Calculated results with some random noise added

* monoclinic HfO2, nearest-neighbor Zr_{Hf}–Y_{Hf} pair: approximate HSE06 hybrid DFT (remark: the host may rearrange around Y_Hf(+1)) complex binding energy (positive = bound) for Y_{Hf}^• + Zr_{Hf}^× ⇌ (Y_{Hf}-Zr_{Hf})^• 0.01 eV
* Ge in Fd-3m, interstitial Mn (Mn_{i}) diffusion, diamond-cubic, q = +2, unpaired electrons: 5: approximate r2SCAN meta-GGA migration barrier for 3D diffusion 0.83 eV
* alpha-quartz SiO2 in P3221, Mg on Si's site next to Mg on Si's site: approximate HSE06 hybrid DFT (remark: Mg_Si–Mg_Si(-4) may not be converged; Mg_Si–Mg_Si can rearrange into a lower defect) complex binding energy (positive = bound) for Fermi level at the conduction band minimum -2.7 eV
* hexagonal GaN, nearest-neighbor Ge_{Ga}–C_{Ga} pair: approximate HSE06 hybrid DFT complex binding energy (positive = bound) for neutral pair from neutral constituents 0.5 eV
* wurtzite ZnO, nearest-neighbor S_{O}–Na_{Zn} pair: approximate HSE06 hybrid DFT (remark: Na_Zn–S_O(+5) can rearrange into a lower defect; the host may rearrange around Na_Zn–S_O(+5); Na_Zn–S_O(+5) may not be converged; a level of Na_Zn may be missing; the host may rearrange around S_O(+2)) complex binding energy (positive = bound) for Fermi level at the valence band maximum 4.4 eV
* diamond (C), nearest-neighbor Sn_{C}–O_{C} pair: approximate HSE06 hybrid DFT complex binding energy (positive = bound) for O_{C}^× + Sn_{C}^× ⇌ (O_{C}-Sn_{C})^× 3.93 eV
* diamond cubic Si in Fd-3m, pair made of a vanadium interstitial and a substitutional Au impurity: approximate HSE06 hybrid DFT E(1+/0) - E_VBM -0.12 eV
* ZrO2 in P21/c, interstitial Pt (Pt_{i}) diffusion, monoclinic, q = +2: approximate r2SCAN meta-GGA ΔE_m ([1 0 1] direction) 3.96 eV
* SiC in F-43m, Se–vacancy pair moving on the Si sublattice, 3C, q = 0, unpaired electrons: 2: approximate r2SCAN meta-GGA (remark: In r2SCAN the search met a form with two or more host atoms on other elements' sites, 1.6 eV under the path's top) migration barrier for 3D diffusion 5.17 eV
* rhombohedral LaAlO3 in R-3c, Ca on La's site next to F on O's site: approximate HSE06 hybrid DFT complex binding energy (positive = bound) for neutral pair from neutral constituents 5.12 eV
* MgO in Fm-3m, nearest-neighbor V_{O}–B_{Mg} pair: approximate HSE06 hybrid DFT (remark: B_Mg–v_O can rearrange into a lower defect) complex binding energy (positive = bound) for B_{Mg}^• + V_{O}^• ⇌ (B_{Mg}-V_{O})^•• -0.21 eV
* Y3Al5O12 in Ia-3d, interstitial Ti (Ti_{i}) diffusion, garnet, q = +2, unpaired electrons: 2: approximate r2SCAN meta-GGA migration barrier for 3D diffusion 1.04 eV
* wurtzite AlN, nearest-neighbor Y_{Al}–Hf_{Al} pair: approximate HSE06 hybrid DFT E(0/1-) - E_VBM 5.16 eV
* corundum (Al2O3), nearest-neighbor F_{O}–C_{Al} pair: approximate HSE06 hybrid DFT (remark: C_Al–F_O can rearrange into a lower defect) complex binding energy (positive = bound) for Fermi level in the middle of the gap 0.22 eV
* BN in F-43m, O–vacancy pair moving on the N sublattice, zinc-blende, q = +2: approximate r2SCAN meta-GGA (remark: The guest and the vacancy have formal charges of one sign, so they may repel, and be kept together only by the definition) migration barrier for 3D diffusion 7.25 eV
* cubic Sc2O3 in Ia-3, nearest-neighbor V_{Sc}–Si_{Sc} pair: approximate HSE06 hybrid DFT (remark: the host may rearrange around Si_Sc–v_Sc(+1)) E_CBM - E(1+/2-) 4 eV
* zinc-blende GaAs, nearest-neighbor Zn_{Ga}–Mg_{Ga} pair: approximate HSE06 hybrid DFT complex binding energy (positive = bound) for Fermi level in the middle of the gap -0.3 eV
* cubic CdTe, nearest-neighbor Cl_{Te}–As_{Te} pair: approximate HSE06 hybrid DFT complex binding energy (positive = bound) for Fermi level at the conduction band minimum 0.4 eV
* GaP in F-43m, interstitial Zr (Zr_{i}) diffusion, zinc-blende, q = +1, unpaired electrons: 3: approximate r2SCAN meta-GGA (remark: If the spin changes on the way, to 1 unpaired electrons, the barrier in r2SCAN could be as low as 1.49 eV; If the spin changes on the way, to 1 unpaired electrons, the barrier in HSE06 could be as low as 1.59 eV) migration barrier for 3D diffusion 1.6 eV
* CaF2 in Fm-3m, nearest-neighbor Na_{Ca}–La_{Ca} pair: approximate HSE06 hybrid DFT complex binding energy (positive = bound) for La_{Ca}^• + Na_{Ca}^× ⇌ (La_{Ca}-Na_{Ca})^• 0.73 eV
* Si2N2O in Cmc21, Al on Si's site next to a vacancy of O: approximate HSE06 hybrid DFT complex binding energy (positive = bound) for Fermi level at the valence band maximum 1 eV
* InGaZnO4 in P2/m, N on O's site next to Zn on Ga's site, an ordered alloy: approximate HSE06 hybrid DFT complex binding energy (positive = bound) for neutral pair from neutral constituents 0.32 eV
* AlAs in F-43m, He migration by the interstitial mechanism, zinc-blende, charge 0: approximate r2SCAN meta-GGA migration barrier for 3D diffusion 0.79 eV
* HfZrO4 in Pc, Ta on Hf's site next to a vacancy of Hf, an ordered alloy: approximate HSE06 hybrid DFT (remark: Ta_Hf–v_Hf(-4) may not be converged; Ta_Hf–v_Hf(-5) may not be converged) E(4-/5-) - E_VBM 4.88 eV